Estimates from a network trained on simulations (not simulated directly):

## ZrPb2O4 in P4_2/mbc, #135
ML-r2SCANh results
remark: without LO-TO splitting
highest Γ-point phonon frequency: 657 cm-1

## Ni8InSn8O48B15 in R3, #146
ML-r2SCAN+U results
remark: without LO-TO splitting
highest Γ-point phonon frequency: 1385 cm-1

## La2PtAgAs2O2 in P-4m2
ML-r2SCAN results
remark: without LO-TO splitting
highest Γ-point phonon frequency: 417 cm-1

## Tl2CdCoAg2F8 in P-1
ML-r2SCAN results
remark: without LO-TO splitting
highest Γ-point phonon frequency: 445 cm-1

## Ga2BaO4 in I4_1/a, #88
ML-r2SCAN results
remark: without LO-TO splitting
highest Γ-point phonon frequency: 762 cm-1

## KNaGdTaO5 in P4/nmm
ML-r2SCAN results
remark: without LO-TO splitting
highest Γ-point phonon frequency: 835 cm-1

## Ga2CdTe4 in I-4, #82
ML-r2SCAN results
remark: without LO-TO splitting
highest Γ-point phonon frequency: 212 cm-1

## HgMg3Te4 in R3m, #160
ML-r2SCAN+rVV10 results
remark: without LO-TO splitting
highest Γ-point phonon frequency: 280 cm-1

## CuPbAsS3 in R3m, #160
ML-r2SCAN+U results
remark: without LO-TO splitting
highest Γ-point phonon frequency: 358 cm-1

## RbI7 in P-1, #2
ML-r2SCAN+rVV10 results
remark: without LO-TO splitting
highest Γ-point phonon frequency: 159 cm-1

## antiperovskite Ca3SbN
ML-r2SCAN results
remark: without LO-TO splitting
highest Γ-point phonon frequency: 318 cm-1

## C8H8ClN3O5Ru in P-1, #2
ML-r2SCAN+rVV10 results
remark: without LO-TO splitting
highest Γ-point phonon frequency: 3438 cm-1